Rough figures, taken from calculations and perturbed at random.

In the approximate r²SCAN with HSE06 band edges description of MnAs on Si(110) (remark: this method failed its lab check), the hole barrier is about 0.52 eV.
With exchange and correlation described by approximate HSE06 + SOC, the hole barrier from the first layer into the second for MgS/Hg0.1875Mg0.8125S on ZnSe(001) is about -0.32 eV.
Our approximate HSE06 + SOC estimate of the shift of the electron barrier for Al for Si in plane 4 (site 1, with 4 Si as neighbours) at a contact of amorphous Co0.50Si0.50 on Si, sample 1 is about 0.52 eV.
The table lists the approximate HSE06 hybrid DFT transition level above valence band (+3/+1) for Si on Y's site next to interstitial O in cubic Y2O3 (Ia-3) (remark: the host may rearrange around Si_Y–O_i(+3)) as about 0.95 eV.
For the cubic Rb$_2$S(110)/orthorhombic BaAu$_2$P$_4$(001) interface, the work of separation expected from approximate r²SCAN+rVV10 is 0.50 J/m².
Within the approximate HSE06 hybrid DFT approximation, the binding energy (positive if they attract) (between neutral defects) for the H–B complex (H$_{\mathrm{i}}$–B$_{\mathrm{C}}$) in 4H-carborundum (P6$_3$mc, #186) takes the value about 3.6 eV.
Density functional theory with approximate r2SCAN meta-GGA puts the binding energy (positive if they attract) (C_Si(0) + O_i(0) → C_Si–O_i(0)) for the O–C complex (O$_{\mathrm{i}}$–C$_{\mathrm{Si}}$) in Si (elemental silicon) at -0.2 eV.
What does approximate r2SCAN meta-GGA give for the lowest energy found relative to the nearest pair (charge -1, 4.41 Å apart) of the vacancy–F complex (Va$_{\mathrm{Sn}}$–F$_{\mathrm{O}}$) in tetragonal tin(II) oxide? about 0.33 eV.
Entry for the Sr–Mg complex (Sr$_{\mathrm{Hf}}$–Mg$_{\mathrm{Hf}}$) in monoclinic hafnium dioxide (remark: the host may rearrange around Mg_Hf–Sr_Hf(+1); a lower state of Mg_Hf–Sr_Hf(+1) may be missing; the host may rearrange around Mg_Hf(+2); the host may rearrange around Sr_Hf(+2)): approximate HSE06 hybrid DFT binding energy (positive if they attract) (Fermi level at the host's own trapped hole's level) = 0.55 eV.
For the P–C complex (P$_{\mathrm{N}}$–C$_{\mathrm{N}}$) in GaN (gallium mononitride), the transition level above valence band (0/-1) at the approximate r2SCAN meta-GGA level of theory is 0.8 eV.
The entry for the vacancy–Ge complex (Va$_{\mathrm{O}}$–Ge$_{\mathrm{Si}}$) in low quartz (silicon(IV) oxide) (remark: the host may rearrange around Ge_Si–v_O(-2)) records the approximate r2SCAN meta-GGA binding energy (positive if they attract) (Ge_Si(-1) + v_O(-1) → Ge_Si–v_O(-2)) as 2.03 eV.
The segregation energy per defect that approximate r²SCAN (VASP, cutoff ev: 450, mesh ang: 32) assigns to the Co Σ27(115) GB with O segregated to interstitial position 1 is about -1.08 eV.
Approximate HSE06 + SOC | the MgS$_{0.125}$Se$_{0.625}$Te$_{0.25}$/MgS$_{0.625}$Se$_{0.1875}$Te$_{0.1875}$ interface (substrate: InP(001)) | electron barrier from the first layer into the second | about -0.05 eV
Based on approximate HSE06 hybrid DFT, the transition level below conduction band (+2/-2) for the C–C complex (C$_{\mathrm{P}}$–C$_{\mathrm{P}}$) in InP (indium monophosphide) is estimated at 0.09 eV.
For the conduction offset (film less substrate) for t-ZrO$_2$(100) grown on M'-type GdTaO$_4$(001) (remark: 4f levels left out), the approximate r²SCAN+rVV10 with HSE06 band edges value is 0.2 eV.
Approximate HSE06 + SOC puts the segregation energy from the bulk for the S-for-Si substitution in layer 3 of wide a-Ti$_{0.50}$(Si,Ge)0.50/Si$_{0.5}$Ge$_{0.5}$ interface sample 3 (site 2, NN: 3 Ge + 1 Si) at about -1.6 eV.
For P_Ge or P_Si at the Si$_{0.5}$Ge$_{0.5}$/Si(110) interface (2D concentration of 1.19×10¹⁴ atoms per cm²) (remark: the alloy is an ordered stand-in), the segregation energy (from the interior of Si0.5Ge0.5) at the approximate HSE06 hybrid DFT level of theory is about 0.0 eV.
The approximate PBE0 functional places the transition level above valence band (+2/0) for the vacancy–Al complex (Va$_{\mathrm{N}}$–Al$_{\mathrm{Si}}$) in beta-trisilicon tetranitride at about 1.55 eV.
